Formula, Method, Remark, Young's modulus [GPa]
amorphous La0.45Hf0.37Si0.18O1.775, ML-r²SCAN+rVV10, a learned potential made the glass, 96
amorphous Fe0.63Mo0.13B0.24, ML-r2SCAN, a learned potential made the glass; the modulus is about 15% above a fully relaxed glass's, 186
amorphous Ga52Se37W11 oxide, ML-r²SCAN+rVV10, a learned potential made the glass, 50
amorphous Sb0.4P0.25Te0.35, ML-r²SCAN+rVV10, a learned potential made the glass, 25